Machine-learning estimates for real and hypothetical materials:

We ran ML-DFT-HSE06 on Rh5Au2Se (rhodium gold selenide) (space group #107) and found that its estimated band gap is 0.00 eV.

When CaPtF6 (space group R-3) is calculated with ML-DFT-HSE06, the estimated band gap is 4.89 eV.

We ran ML-DFT-HSE06 on SrZnMn(PO4)2 (space group #2) and found that its estimated band gap is 4.85 eV.

We ran ML-G0W0 with spin-orbit coupling on Li11CuPb4Nb4Cr8O48 (space group P1) and found that its estimated band gap is 2.04 eV.